Properties predicted by machine learning for real and hypothetical materials.

Calculations on orthorhombic GaYSrSi in Amm2 with ML-r²SCAN yield a ρλ product along the best axis of 21.3 ×10⁻¹⁶ Ω m².

Calculations on tetragonal Ir₄Co₆Ga₄Zr₆Er₃Ba₃ in I4/mmm with ML-r²SCAN yield a ρλ product along the best axis of 23.5 ×10⁻¹⁶ Ω m².

With ML-r²SCAN, we obtain for monoclinic GaZnSc₂ in C2/c a ρλ product along the best axis of 17.2 ×10⁻¹⁶ Ω m².

With ML-r²SCAN, we obtain for orthorhombic RhFeV₆ in Cmmm a ρλ product along the best axis of 9.6 ×10⁻¹⁶ Ω m².